Neural-network predictions for real and hypothetical materials.

CaAg5Co6 (space group P2/m, no. 10) by ML-r2SCAN => imaginary part of the dielectric function at 633 nm 17.0
Ba3Sc2SnO9 (space group Fdd2, no. 43) by ML-r2SCAN => AU 0.094